{"formula": "NaBa₂WO₄N", "sg": "P4mm", "xc": "ML-r²SCAN, quasi-harmonic to first order", "r²SCAN orientation-averaged coefficient of linear thermal expansion at 300 K [10⁻⁶/K]": 15.0}